Q: What does ML-r²SCAN give for a neutral W vacancy in W3Tc (Cmmm) (W-rich)?
A: The ΔE_f is 2.87 eV.

Task: estimate the ML-r²SCAN+rVV10 with HSE06 band edges result for tetragonal BaHfN2(001) on cubic silicon(111).
Answer: valence-band offset (BaHfN2 minus Si) 0.07 eV

Q: What does ML-r²SCAN give for BaGa2Si2O8 (P-3)?
A: The ε(0) is 7.4.

Q: What does ML-r²SCAN with HSE06 band edges give for a Ni3Ge/β-Ga2O3(-201) Schottky junction (remark: this method failed a lab check)?
A: The Schottky barrier Φ_n is 0.65 eV.

Task: estimate the ML-r²SCAN result for iron-nickel-phosphorus glass (45 at.% Fe, 17 at.% Ni and 38 at.% P) (remark: a learned potential made the glass; the modulus is about 15% above a fully relaxed glass's).
Answer: modulus of elasticity 146 GPa

Task: estimate the ML-r²SCAN+rVV10, averaged at 300 K result for zinc(II) chloride (P4_2/mnm, no. 136).
Answer: mean hole effective mass m_h* 1.43 m₀

Task: estimate the ML-r²SCAN+U result for InGaFe2As4O16 (P-1, no. 2) (remark: without LO-TO splitting).
Answer: ω_max(Γ) 940 1/cm

Task: estimate the ML-r²SCAN result for Rh5HgGa4 (Immm, no. 71).
Answer: plasma energy 4.38 eV